Estimated by a model fitted to DFT

1. Fm-3m YSe(100) on R-3m Al4C3(0001): surrogate r2SCAN+rVV10 (remark: this method failed a lab check: work of separation) separation work 0.63 J/m²
2. film of Pm-3m YZn(100) on Fm-3m ZrB12(100): surrogate r2SCAN+rVV10 separation work 3.87 J/m²
3. film of I-42d CuAlS2(101) on P4_2/mnm SnO2(110): surrogate r2SCAN+rVV10 separation work 0.84 J/m²
4. P63/mmc Mo2GaC(0001) on Im-3m Cr(100): surrogate r2SCAN+rVV10 separation work 4.3 J/m²
5. film of Cmcm TaB(001) on Immm Ti3B4(001): surrogate r2SCAN+rVV10 separation work 4.24 J/m²
6. film of Pnma Ni2Ge(001) on P4_2/mnm TiO2(110): surrogate r2SCAN+rVV10 (remark: this method failed a lab check: work of separation) separation work 1.18 J/m²
7. film of R-3m Sb2Te2Se(0001) on Fm-3m Rb2Se(111): surrogate r2SCAN+rVV10 separation work 0.21 J/m²
8. film of P6_3/mmc Re(10-10) on Pm-3m BaSnO3(110): surrogate r2SCAN+rVV10 (remark: this method failed a lab check: work of separation) separation work 2.45 J/m²
9. film of Fd-3m Si(100) on Fm-3m PbTe(110): surrogate r2SCAN+rVV10 separation work 1.1 J/m²
10. Fm-3m RbF(100) on Cmcm Sr2Ta2O7(010): surrogate r2SCAN+rVV10 separation work 0.65 J/m²
11. film of I-42m V3S(110) on P6_3/mmc Ta4AlC3(0001): surrogate r2SCAN+rVV10 separation work 3.63 J/m²
12. film of P4/mmm TiAlN2(110) [rock salt (100)] on Pm-3m CoGa(110): surrogate r2SCAN+rVV10 separation work 2.03 J/m²
13. P4/mbm Ta3B2(100) on P63/mmc Mg(0001): surrogate r2SCAN+rVV10 separation work 2.52 J/m²
14. film of Pm-3m CuAu3(110) on Cmce BaB2Se6(001): surrogate r2SCAN+rVV10 (remark: this method failed a lab check: work of separation) separation work 0.88 J/m²
15. film of I4_1md TaAs(103) on I4_1/amd Mo2N(101): surrogate r2SCAN+rVV10 separation work 3.45 J/m²
16. film of Pnma Ir2Si(001) on Fm-3m TiC(100): surrogate r2SCAN+rVV10 separation work 3.06 J/m²